However they are worded, all statements below give machine-learned estimates of the named method's results, not calculations or measurements. Some random noise has been added.

The impurity-modified work of separation for a film of Sn(100) on CoSi(110) with a sheet density of 4.9e14 F atoms per cm² at the interface (remark: this method has passed no lab check, and failed one on pairs that react), according to surrogate r2SCAN+rVV10, is 1.0 J m-2.
For reference, the surrogate r2SCAN+rVV10 work of separation after relaxation for Ti(0001) deposited over 5.6e14 atoms/cm² of S on HfC(001) (remark: this method has passed no lab check, and failed one on pairs that react) is 1.6 J m-2.
Using surrogate DFT (r2SCAN), we find that the interfacial work of separation for an interface holding Si at 0.33 monolayer coverage between Ir(111) and KCl(001) (remark: not checked against measurements) is about 0.33 J m-2.
Note on Sc incorporated on the W sublattice neighboring Li incorporated on the W sublattice in 2H-WS2: binding energy (> 0 is attractive) for neutral defects with surrogate hybrid DFT (HSE06) is about 0.4 eV.
What does surrogate hybrid DFT (HSE06) give for the binding energy (positive if they attract) (between neutral defects) of a vanadium interstitial complexed with In-site W in bixbyite In₂O₃ (Ia3̄)? 0.2 eV.
The surrogate hybrid DFT (HSE06) functional places the binding energy (positive if they attract) (between neutral defects) for the Ti_Si–Moᵢ complex in diamond cubic Si at about 1.7 eV.
Note that the surrogate DFT (r2SCAN) segregation energy (minimum dopant energy over interface sites minus its energy within the semiconductor) for a single vanadium interstitial in the interfacial region of a-Ti₀.₈B₀.₂O₁.₆₃N₀.₁₈/SiGe(001) (remark: an idealized interface; a learned potential made the glass) is -1.95 eV.
For a defect pair of antimony incorporated on the boron sublattice and antimony incorporated on the nitrogen sublattice (Sb_B–Sb_N) in c-boron nitride, the binding energy for neutral pair from neutral constituents (energy cost of separating the pair) at the surrogate hybrid DFT (HSE06) level of theory is -1.4 eV.
If you need the binding energy (positive if they attract) (between neutral defects) for Ta on Be's site next to interstitial H in wurtzite BeO (P63mc), surrogate hybrid DFT (HSE06) gives 1.23 eV.
